Surrogate-model predictions for possibly hypothetical materials (not first-principles results)

ML-r2SCAN gives orthorhombic CoIn2Al (Cmcm) a formation energy with spin-orbit coupling of 0.0 eV/atom.
ML-r2SCAN predicts that Cr2Ni3Pt4 (C2/m) has a formation energy with spin-orbit coupling of -0.2 eV/atom.